Machine-learning estimates for real and hypothetical materials (not calculations)

With ML-r²SCAN, we obtain for the (001) surface of Nd3In5O12 in Pm (remark: 4f levels left out) an ionisation energy of 5.9 eV.

With ML-r²SCAN, we obtain for the (001) facet of ReSbO₅ in P2₁2₁2₁, No. 19 an ionisation energy of 8.1 eV.

Calculations on the (101̄0) facet of NaInO₂ in P6₃/mmc, No. 194 with ML-r²SCAN yield an ionisation energy of 5.0 eV.

Calculations on the (041) surface of CaAl2Zn2AsN3 in Cmcm with ML-r²SCAN yield an ionisation energy of 4.0 eV.

Calculations on the (011) facet of GeTa₂O₇ in Ibam, No. 72 with ML-r²SCAN+rVV10 yield an ionisation energy of 7.9 eV.

Calculations on the (012) facet of Y₂Sc₂Te₂Se₃As₂ in P1̄, No. 2 with ML-r²SCAN yield an ionisation energy of 5.2 eV.

With ML-r²SCAN+rVV10, we obtain for the (001) facet of BaTc₂Ge₃TeS₃ in P1̄, No. 2 an ionisation energy of 3.7 eV.

Calculations on the (100) surface of Cu2Si3O8 in C2/m with ML-r²SCAN yield an ionisation energy of 6.3 eV.

Calculations on the (001) surface of Cd3BeS4 in I-42m with ML-r²SCAN yield an ionisation energy of 5.9 eV.

With ML-r²SCAN, we obtain for the (110) surface of AuNO4 in C2/m an ionisation energy of 7.6 eV.

With ML-r²SCAN+D4, we obtain for the (012) facet of LiBiCl₄ in Pcca, No. 54 an ionisation energy of 7.8 eV.

Calculations on the (201̄) facet of Ni₃Cr₂O₆ in C2/m, No. 12 with ML-r²SCAN yield an ionisation energy of 4.6 eV.

With ML-r²SCAN+rVV10, we obtain for the (001) surface of LiBaLaS3 in C2/m an ionisation energy of 4.7 eV.

With ML-r²SCAN, we obtain for the (210) facet of Ti₄Te₇MoO₂₄ in Pbca, No. 61 an ionisation energy of 5.9 eV.

With ML-r²SCAN+U, we obtain for the (310) facet of LuMnO₃ in Cmc2₁, No. 36 an ionisation energy of 5.2 eV.

With ML-r²SCAN, we obtain for the (110) facet of Ca₃O₂(AsO₄) in Cmc2₁, No. 36 an ionisation energy of 5.1 eV.

Calculations on the (101̄1) facet of Rb₁₈Se₂SI₁₂ in R3̄c, No. 167 with ML-r²SCAN yield an ionisation energy of 3.5 eV.

With ML-r²SCAN+rVV10, we obtain for the (0001) facet of BiSbTe₃ in R3̄, No. 148 an ionisation energy of 5.3 eV.

With ML-r²SCAN+rVV10, we obtain for the (113) surface of KLuCdTe3 in Cmcm an ionisation energy of 4.9 eV.

With ML-r²SCAN+rVV10, we obtain for the (112) facet of B₁₀F₁₂ in I4₁/a, No. 88 an ionisation energy of 7.8 eV.

Calculations on the (102) facet of Ba₈Pt₃S₅ in P4/mmm, No. 123 with ML-r²SCAN yield an ionisation energy of 3.7 eV.

With ML-r²SCAN, we obtain for the (101̄) facet of NaTaSiO₅ in C2/c, No. 15 an ionisation energy of 6.8 eV.

With ML-r²SCAN+D4, we obtain for the (20-21) surface of NaSr2AsI2 in P-3m1 an ionisation energy of 3.8 eV.

Calculations on the (010) facet of ZnGaAsTe in Pmn2₁, No. 31 with ML-r²SCAN yield an ionisation energy of 5.0 eV.

Calculations on the (0001) facet of CuSc₁₅O₂₄ in R3̄, No. 148 with ML-r²SCAN yield an ionisation energy of 6.6 eV.

With ML-r²SCAN, we obtain for the (21-34) surface of Sc7CoO12 in R-3 an ionisation energy of 4.7 eV.

Calculations on the (310) surface of Nb4AgO7F7 in Cmmm with ML-r²SCAN yield an ionisation energy of 7.2 eV.

With ML-r²SCAN, we obtain for the (010) facet of ordered Si₀.₁₂₅Ge₀.₈₇₅S₂ in Immm, No. 71 an ionisation energy of 6.3 eV.

Calculations on the (100) surface of CSnO4 in Cmmm with ML-r²SCAN yield an ionisation energy of 7.9 eV.

Calculations on the (011̄) facet of Na₃YMn₂Zr₂N₆ in P1̄, No. 2 with ML-r²SCAN yield an ionisation energy of 2.3 eV.

With ML-r²SCAN, we obtain for the (100) surface of Sr3MoO6 in P21/c an ionisation energy of 5.0 eV.

Calculations on the (010) facet of ordered Ba₀.₅Ca₀.₅Si₂ in Pnma, No. 62 with ML-r²SCAN yield an ionisation energy of 3.8 eV.